compound	space group	case	method	remark	result
YCu2AlSi	I4mm, no. 107	-	ML-r2SCAN	-	energy of formation -0.54 eV per atom
Pt(111) on LaAlO3(10−10) (rhombohedral perovskite structure)	-	-	ML-r2SCAN+rVV10 with HSE06 band edges	-	electron barrier 2.81 eV
monolayer SnS supported on Cd (0001)	-	-	ML-r2SCAN+rVV10	-	unrelaxed work of separation 0.52 J/m²
YSrMn	I4mm, no. 107	-	ML-r2SCAN	-	plasma frequency 2.31 eV
a-Se0.58Ge0.29Si0.13	-	-	ML-r2SCAN with HSE06's shift	a learned potential made the glass; this method failed a lab check	predicted Tauc gap 1.46 eV
monolayer SnSe2 supported on TiN (100)	-	-	ML-r2SCAN+rVV10	-	unrelaxed work of separation 1.16 J/m²
Li2HgGeSe4	I-42m, no. 121	(001) surface	ML-r2SCAN+rVV10	-	surface energy 0.44 J/m²
Sc4V11Sb3O38	C2/m, no. 12	-	ML-r2SCAN+U	-	predicted band gap 2.41 eV
CoGa (110) contact to AlSb (110)	-	-	ML-r2SCAN+rVV10 with HSE06 band edges	this method failed a lab check	electron barrier 0.74 eV
monolayer MoSi2N4 supported on TiC (100)	-	-	ML-r2SCAN+rVV10	-	unrelaxed work of separation 0.39 J/m²
BaZn3O4	Pmn21, no. 31	-	ML-r2SCAN	-	static permittivity 12.2
HfPd6Zn	P4/mmm, no. 123	-	ML-r2SCAN	-	shear modulus 57 GPa
Mg16Sn7Ge8SiP32	I-4, no. 82	P antisite on the Si site (P_Si), under the most favorable growth conditions for the defect	ML-r2SCAN+rVV10 with HSE06 band edges	further charges may be stable	formation energy with Fermi level in mid gap 1.03 eV
PbMgSe2	R-3m	-	ML-r2SCAN	-	electronic permittivity by r2SCAN 10.0
BaCuFeO3	Pc	(21-2) surface, from the bulk band edges	ML-HSE06	-	ionization potential 5.05 eV
a-Bi0.55Ga0.25Pb0.2O1.4	-	-	ML-r2SCAN+rVV10	a learned potential made the glass	density 7.72 g/cm³